Properties predicted by machine learning for materials that may not exist.

ML-r2SCAN+rVV10 and PBEsol+U predicts that KYMnSe3 (potassium yttrium manganese selenide) in Cmcm, No. 63 has a static εr of 11.1. ML-r2SCAN and r2SCAN+rVV10 predicts that CsPdI3 (cesium palladium iodide) in Ibam, No. 72 has a static εr of 6.9. ML-r2SCAN and r2SCAN+rVV10 predicts that K3Sb in Fm-3m has a static εr of 15.1. ML-r²SCAN gives Ag3AuS2 (silver gold sulfide) in I4_1/a, No. 88 a static εr of 15.0. ML-r²SCAN predicts that RbHoGeO4 in Pnma has a static εr of 9.5. ML-r²SCAN predicts that Cu8Tl7Ti7TaSe23 in Imm2, No. 44 has a static εr of 20.7. ML-B3LYP gives LaSc3Se6 (lanthanum scandium selenide) in F-43m, No. 216 a static εr of 15.9. ML-PBEsol+U gives SrY2PtO5 in P-4b2 a static εr of 26.6. ML-r²SCAN predicts that magnesium metaborate in C2/c, No. 15 has a static εr of 7.7. ML-r²SCAN gives HgCaO2 (mercury calcium oxide) in R-3m, No. 166 a static εr of 7.3. ML-r²SCAN predicts that LaAsO3 in P21/m has a static εr of 23.1. ML-r2SCAN and r2SCAN+rVV10 predicts that TlLu2CuS4 (thallium lutetium copper sulfide) in Cmcm, No. 63 has a static εr of 19.3. ML-r²SCAN gives CaTiP2O8 in C2/c, No. 15 a static εr of 13.3. ML-r²SCAN gives CeSeO6H2 in Pnma, No. 62 a static εr of 12.9. ML-r2SCAN0 predicts that K8Rb8Ag3F19 (potassium rubidium silver fluoride) in C2/c, No. 15 has a static εr of 6.6. ML-r²SCAN predicts that MgH4C4O6 in C222_1, No. 20 has a static εr of 4.54. ML-r²SCAN predicts that barium orthostannate in Pbam, No. 55 has a static εr of 16.5. ML-r2SCANh gives Ga4SiO8 in C2/m, No. 12 a static εr of 10.7. ML-r2SCAN+U, with HSE06's ε∞ predicts that cobalt gallate in Fd-3m, No. 227 has a static εr of 10.2. ML-r2SCAN and HSE06 gives TiLaSi2O7 in C2, No. 5 a static εr of 11.6. ML-r2SCAN+U and HSE06 predicts that Co3Mn4O14 (cobalt manganese oxide) in F-43m, No. 216 has a static εr of 13.3. ML-r²SCAN predicts that InKAs2O7 in P-1, No. 2 has a static εr of 8.4. ML-r2SCAN and r2SCAN+rVV10 gives V2GaCoO8 (vanadium gallium cobalt oxide) in Cmcm, No. 63 a static εr of 11.0. ML-r²SCAN gives Mg4Nb2TeO12 in R3m a static εr of 21.1. ML-r²SCAN predicts that Sm2TiO5 (samarium titanium oxide) in Pnma, No. 62 has a static εr of 15.8. ML-r2SCAN+rVV10 and HSE06 gives MoC10O2N8H8 in P-1, No. 2 a static εr of 4.39. ML-r2SCAN and r2SCAN+rVV10 gives C26H34O8 in P1, No. 1 a static εr of 3.63. ML-r²SCAN gives BaGa4O7 in Pnma a static εr of 13.2. ML-r²SCAN gives Hf2Ni2AlSb in I-42d a static εr of 24.1. ML-r²SCAN gives Sn3BeS4 in I-42m a static εr of 38.3. ML-HSE predicts that Ba3W2O9 (barium tungsten oxide) in C2/c, No. 15 has a static εr of 33.8. ML-r²SCAN gives Sm3WO9Ac in P-1, No. 2 a static εr of 22.0.